Estimates from a network trained on simulations for known or invented materials:

Q: What does ML-r²SCAN+SOC give for Tl$_{2}$GeSe$_{2}$S (space group C2/m)?
A: The conduction spin splitting is 0.0 meV.

Task: estimate the ML-r²SCAN+SOC result for Fr$_{3}$LuF$_{6}$ (space group I4/m).
Answer: conduction spin splitting 0.0 meV

Task: estimate the ML-r²SCAN+SOC result for AgSb$_{7}$Te$_{16}$F$_{48}$ (space group P1).
Answer: conduction spin splitting 0.9 meV

Q: What does ML-r²SCAN+SOC give for Li3Pa3TePb3Se2S12 (space group P1)?
A: The conduction spin splitting is 36.2 meV.

Q: What does ML-r²SCAN+SOC give for LiCeCuTe$_{3}$ (space group Cmcm)?
A: The conduction spin splitting is 0.0 meV.

Q: What does ML-r²SCAN+SOC give for LaSiAs$_{3}$ (space group Pna2$_{1}$)?
A: The conduction spin splitting is 0.4 meV.

Q: What does ML-r²SCAN+SOC give for Ba4SrCl10 (space group I4/m)?
A: The conduction spin splitting is 0.0 meV.

Q: What does ML-r²SCAN+SOC give for Al$_{16}$Sb$_{19}$ (space group R3)?
A: The conduction spin splitting is 4.3 meV.

Q: What does ML-r²SCAN+SOC give for In$_{2}$B$_{4}$O$_{9}$ (space group P$\bar{1}$)?
A: The conduction spin splitting is 0.0 meV.

Q: What does ML-r²SCAN+SOC give for Mg$_{2}$LaSbO$_{6}$ (space group Pc)?
A: The conduction spin splitting is 0.0 meV.

Task: estimate the ML-r²SCAN+SOC result for HfZr2O6 (space group Pbca).
Answer: conduction spin splitting 0.0 meV

Q: What does ML-r²SCAN+SOC give for CaSe$_{2}$O$_{5}$ (space group Pbcn)?
A: The conduction spin splitting is 0.0 meV.

Task: estimate the ML-r²SCAN+SOC result for Mg3Sc5CuS11 (space group P-1).
Answer: conduction spin splitting 0.0 meV

Q: What does ML-r²SCAN+SOC give for ordered Cs$_{0.5}$Rb$_{1.5}$HfU$_{3}$O$_{12}$ (space group P$\bar{1}$)?
A: The conduction spin splitting is 0.0 meV.

Task: estimate the ML-r²SCAN+SOC result for Cd3AsIBr2 (space group Pm).
Answer: conduction spin splitting 0.0 meV

Task: estimate the ML-r²SCAN+SOC result for C18H14OS2 (space group P-1).
Answer: conduction spin splitting 0.0 meV